Estimates for ideal, clean interfaces

ML-estimated r2SCAN+rVV10 predicts that Cs2O (0001)/Sc2O2S (0001) has a work of separation of 0.4 J/m².
ML-estimated r2SCAN+rVV10 gives NbAs2 (10-1)/LiGa (100) a work of separation of 1.54 J/m².